Estimates only: a machine-learned model predicted what each named method would give, and no value below is a calculation or measurement. Some random noise has been added.

The value we adopt for the estimated DFT-HSE06 pair binding energy (neutral pair from neutral constituents, energy cost of separating the pair) of a Li–W defect pair (Li(Si)–W(Si)) in silicon is 2.36 eV.
Our estimated DFT-HSE06 estimate of the capture energy (drop in energy on adding one neutral interstitial to the neutral cluster) for the Co_i defect added to a single Te4V defect in diamond-cubic Ge (Fd-3m) is 1.47 eV.
Next is gallium oxide (100) (β-gallia type) coated with cobalt(0001), with 1.1e15 atoms/cm² of nitrogen at the boundary (remark: not checked against measurements), where estimated DFT-r2SCAN puts the work of adhesion (energy per area to part the interface into relaxed surfaces, leaving the impurity where the energy is lower) at about 0.0 J/m^2.
Using estimated DFT-r2SCAN, we find that the segregation energy (dopant energy at the best interface site minus that inside the semiconductor) for substitutional tin on the Si site where a-Al0.6Si0.4O1.7 meets silicon(100) (remark: an idealized interface; a learned potential made the glass) is -0.1 eV.
Note that the estimated DFT-HSE06 pairing energy (neutral pair from neutral constituents, isolated defects minus complex) for the vacancy–sulfur complex (V_In–S_As) in CuAu-type InGaAs2 (an ordered alloy) is 0.89 eV.
